Machine-learning estimates for real and hypothetical materials

When Bi3Fe on amorphous HfO2 with 2 O/nm² between them is calculated with ML-r²SCAN (remark: a learned potential made the glass; this method failed a lab check), the effective work function is 4.68 eV.
We ran ML-r2SCAN+rVV10 on a (100) slab of Ca$_{2}$SrBa$_{3}$Te$_{6}$ in C2/m, #12 (from the bulk band edges) and found that its ionization energy is 4.60 eV.
When the amorphous Ga$_{0.6}$Zr$_{0.4}$O$_{1.46}$N$_{0.16}$/GaN interface is calculated with ML-r2SCAN with hybrid band edges (remark: a learned potential made the glass; this method failed a lab check), the electron barrier is 1.07 eV.
When Sn2TeSe6 in C2/m is calculated with ML-HSE, the electronic permittivity is 11.7.